Estimated by a model fitted to DFT

Compound & Method & Remark & Work of separation [J/m^2] \\
\hline
tetragonal PbTiO3 (100) covered by cubic Ge (111) & ML-predicted r2SCAN+rVV10 & - & 0.93 \\
Fm-3m Mg2Sn(110) on P-4m2 AlInAs2(100) [zincblende (110)] & ML-predicted r2SCAN+rVV10 & - & 0.87 \\
Fm-3m TaC(100) on P63mc PbI2(0001) [4H polytype] & ML-predicted r2SCAN+rVV10 & this method failed a lab check: work of separation & 0.44 \\
tetragonal Si3Ge (110) [diamond structure (100)] covered by body-centered cubic K (110) & ML-predicted r2SCAN+rVV10 & this method failed a lab check: work of separation & 1.54 \\
body-centered cubic Na (110) covered by orthorhombic BaPd (010) & ML-predicted r2SCAN+rVV10 & - & 0.45 \\
tetragonal MgF2 (100) covered by anti-K2NiF4-type Ca4P2O (001) & ML-predicted r2SCAN+rVV10 & - & 0.85 \\
Pm-3m YB6(110) on Fm-3m Co2FeAl(110) & ML-predicted r2SCAN+rVV10 & - & 3.69 \\
hexagonal close-packed Lu (10-10) covered by orthorhombic NbB (001) & ML-predicted r2SCAN+rVV10 & - & 3.65 \\
rhombohedral RbSmS2 (11-20) covered by hexagonal MoTe2 (0001) & ML-predicted r2SCAN+rVV10 & - & 0.32 \\
Pn-3m Cu2O(111) on R-3m B6P(01-12) & ML-predicted r2SCAN+rVV10 & - & 2.87 \\
Pm-3m VTc(111) on Fm-3m LaN(100) & ML-predicted r2SCAN+rVV10 & this method failed a lab check: work of separation & 2.77 \\
wurtz-stannite AgCd2GaS4 (010) covered by tetragonal Nb21S8 (100) & ML-predicted r2SCAN+rVV10 & this method failed a lab check: work of separation & 1.94 \\